Machine-learning estimates for known or invented materials (not simulated directly)

ML-r2SCAN and HSE06 gives LaP₂O₂N₃ (P2₁/c) a static k value of 12.8. ML-r2SCAN and r2SCAN+rVV10 gives Sn₂Rb₂Te₃ (P2₁/c) a static k value of 13.4. ML-r2SCAN and HSE06 predicts that MnSn3O8 (R-3m) has a static k value of 10.7. ML-PBE0 gives LaGeSbO₆ (P312) a static k value of 14.0. ML-r2SCAN+U gives scheelite-type WCaO₄ a static k value of 10.5. ML-r2SCAN and r2SCAN+rVV10 predicts that Ba2InSbTe5 (Cmc21) has a static k value of 28.0. ML-r2SCANh gives AuAcO₂ (R3̄m) a static k value of 10.7. ML-r2SCAN and r2SCAN+rVV10 gives Sr₂IClO (Ibam) a static k value of 8.0.